Learned estimates of DFT results (not first-principles results):

With ML-r2SCAN, we obtain for a neutral Mg vacancy (VMg) in La3Mg2Zn3Tl (Amm2, No. 38) (under magnesium-rich conditions) a formation enthalpy of 1.2 eV.
With ML-r2SCAN, we obtain for a neutral O vacancy (Vac(O)) in KNa2VO4 (I-42m, No. 121) (under oxygen-rich conditions) a formation enthalpy of 5.5 eV.
Calculations on a neutral Te vacancy (VTe) in Ca5ScSnSbTe6 (P1, No. 1) (under tellurium-rich conditions) with ML-r²SCAN+rVV10 yield a formation enthalpy of 3.9 eV.
Calculations on a neutral O vacancy (VO) in Sn(SO4)2 (C2/m, No. 12) (under oxygen-rich conditions) with ML-r²SCAN+rVV10 yield a formation enthalpy of 1.8 eV.